1. glassy W0.83Ba0.17O2.43N0.15: ML-r2SCAN+rVV10 (remark: a learned potential made the glass) Young's modulus of elasticity 38.7 GPa
2. MgBi4As4Se in R3m, Se vacancy: ML-r2SCAN+rVV10 with HSE06 band edges (remark: further charges may be stable) ε(0/1−) − E_v 0.37 eV
3. crystalline RuZrC2/HfO2 interface: ML-r²SCAN (remark: a learned potential made the glass; this method failed a lab check) Φ_m,eff 4.29 eV
4. tetragonal BaCaAu2Zn in I-4m2: ML-r²SCAN B_0 46.9 GPa
5. monoclinic YScGe2O7 in C2: ML-r²SCAN effective mass of electrons 0.49 m0
6. trigonal ZnRe2O8 in P-3m1: ML-r2SCAN+rVV10 modulus of elasticity in shear 17.3 GPa
7. cubic perovskite-structured SrMoO3(110) with an Os(0001) overlayer: ML-r2SCAN+rVV10 (remark: this method failed a lab check) separation work 2.37 J/m²
8. anti-anatase-structured Mo2N(101) with a Mg(0001) overlayer: ML-r2SCAN+rVV10 (remark: this method failed a lab check) separation work 2.41 J/m²
9. Y2Au on BAs(001): ML-r2SCAN with HSE06 band edges (remark: this method failed a lab check) E_c − E_F at the interface 0.98 eV
10. trigonal BaCd2Sb2 in P-3m1, Ba vacancy defect (VBa): ML-r2SCAN+rVV10 with HSE06 band edges (remark: further charges may be stable) ε(0/1−) − E_v 0.03 eV
11. Fm-3m LaN(100) on Fm-3m Th(100), fit 2: ML-r2SCAN+rVV10 (remark: this method failed a lab check) ideal work of separation (W_sep) 1.71 J/m²
12. orthorhombic Rh4Mn3Mo2Ni2Ru in Amm2: ML-r²SCAN modulus of elasticity in shear 102 GPa
13. trigonal Na4SrHf2SnTe8 in P3m1, neutral Na vacancy defect (VNa), in the sodium-rich limit: ML-r2SCAN+rVV10 formation energy E_f 1.76 eV
14. monoclinic LaHoInN3 in C2/c: ML-GW (G0W0 from r2SCAN) (remark: 4f levels left out) estimated band-gap energy 2.40 eV
15. AlGaP (Al content 93.75%)/AlGaAs (Al content 75%) interface, (001) orientation, at the in-plane lattice constant of In0.5625Al0.4375P: ML-HSE06+SOC (remark: this method failed a lab check) conduction band discontinuity ΔE_c (positive if higher in the second layer) 0.55 eV
16. BaAgSb in I-4c2, (001) surface: ML-r2SCAN+rVV10 ionization energy 2.66 eV
17. orthorhombic RuTe2 in Pnnm, substitutional P on the Te site (PTe): ML-HSE06 (remark: further charges may be stable) ε(1+/0) − E_v 0.11 eV
18. monoclinic Bi2CuHfO6 in P21/c: ML-r²SCAN effective mass of electrons 8.6 m0
19. cubic Sn in Fd-3m, Mn in dilute solid solution: ML-r²SCAN ΔH_sol (elemental solute reference) 1.18 eV
20. monoclinic ZrSnO3 in P21/c: ML-r2SCAN+rVV10 estimated band-gap energy 2.32 eV
21. hexagonal BaGa2Te4PtS2 in P-6: ML-r²SCAN formation enthalpy -0.84 eV atom⁻¹
22. monoclinic Ni4Ga3Si in Pm: ML-r²SCAN B_0 161 GPa
23. MgZr/SiO2 interface: ML-r²SCAN (remark: a learned potential made the glass) unrelaxed W_sep 1.35 J/m²
24. cubic Fe2PtSi (100) in F-43m: ML-r²SCAN vacuum work function 4.42 eV
25. orthorhombic AlMoRh4 in Pmmm: ML-r²SCAN B_0 254 GPa
26. trigonal CdAlNpO6 in P-31c: ML-r²SCAN effective mass of electrons 22.4 m0
27. melt-quenched amorphous Mo71B24Nb5: ML-r²SCAN (remark: a learned potential made the glass) mass density 9.11 g cm⁻³
28. tetragonal ZnIn4HgTe6S2 in P-4m2: ML-HSE06 estimated band-gap energy 1.18 eV
29. monoclinic Sr2GeS2Se2 in P21/m: ML-r2SCAN+rVV10 (remark: without LO-TO splitting) top zone-centre optical mode 397 cm-1
30. orthorhombic TaNi3 (001) in Pmmn: ML-RPBE N adsorption energy (RPBE) -0.50 eV
31. orthorhombic Gd3GaO6(110)/rhombohedral Sb2Te3(0001) stack: ML-r2SCAN+rVV10 (remark: this method failed a lab check) ideal work of separation (W_sep) 0.37 J/m²
32. C10H17N3O4 in P21: ML-r²SCAN α_V/3 at room temperature 23.6 10⁻⁶/K